Estimates from a network trained on simulations:

monoclinic La₃Pd₂ (C2/m) | ML-DFT (r2SCAN) | formation energy: -0.65 eV per atom
Ba3Mo2O9 (R-3m), (20-25) surface | ML-DFT (r2SCAN) | surface energy: 0.50 J/m²
triclinic C₂₂H₁₂F₈N₆NiO₂ (P-1) | ML-r²SCAN+rVV10 | estimated band gap: 2.04 eV
Ca7H12Br2 (P21212) | ML-DFT (r2SCAN) | hole mass: 3.19 m_e
monoclinic Sr₂PtGa₂ (C2/m) | ML-DFT (r2SCAN) | shear modulus: 19.2 GPa
Pb(111) on La2SiO5(−101) (X1 oxyorthosilicate structure) | ML-r²SCAN+rVV10 with HSE06 band edges | electron barrier: 2.78 eV
SiGe(001)/ScSn₂ interface | ML-r²SCAN with HSE06 band edges (remark: this method failed a lab check) | electron barrier: 0.28 eV
orthorhombic Cs₂Rb₂SiGeS₆ (P222) | ML-r²SCAN+rVV10 | electron effective mass: 1.21 electron masses
TaS₂/1L-Bi₂Se₃ junction | ML-r²SCAN+rVV10 with HSE06 band edges (remark: this method failed a lab check) | electron barrier: 0.47 eV
SrTiO₃(110) (Pm-3m) with a MgRh₂O₄(100) (Fd-3m) overlayer | ML-r²SCAN+rVV10 (remark: this method failed a lab check) | work of separation: 2.87 J/m²
Zr3MnRu4 (P4/mmm) | ML-DFT (r2SCAN) | estimated band gap: 0.00 eV
Ba2MgWO6 (Fm-3m), Mg and W on each other's sites, charge: 0 | ML-r²SCAN+U | energy to exchange two nearby atoms: 3.69 eV
non-crystalline Si₀.₇₇Hf₀.₂₁Mg₀.₀₂O₁.₅₁₅N₀.₃₁ | ML-r²SCAN+rVV10 (remark: a learned potential made the glass) | Young's modulus: 97 GPa
Hf2GaN (P63/mmc), (10-11) surface | ML-DFT (r2SCAN) | surface energy: 1.85 J/m²
orthorhombic Li₂RhH₄ (Cmce) | ML-DFT (r2SCAN) | shear modulus: 33.9 GPa
RuO₂(100) (P4₂/mnm)/XeF₃(11-1) (P2₁/c) stack | ML-r²SCAN+rVV10 with HSE06 band edges (remark: this method failed a lab check) | electron barrier: 1.54 eV